Within ML-RPBE, the (112) Mg2Pd6B surface (space group No. 123) is found to have an adsorption energy of H by RPBE of -0.43 eV. The (102) surface of BeZnTe2 (space group I-42d) was studied in ML-RPBE, where its adsorption energy of H by RPBE equals 1.38 eV. the (0001) Be7BO7N surface (space group No. 156) was studied in an ML model of the study of adsorption in HSE06+D4 (starting from r²SCAN's structures), where its adsorption energy of NH3 by HSE06+D4 equals -1.62 eV. the (10-10) MnN surface (space group No. 194) was studied in ML-r2SCAN, where its adsorption energy of H by r2SCAN equals -0.46 eV.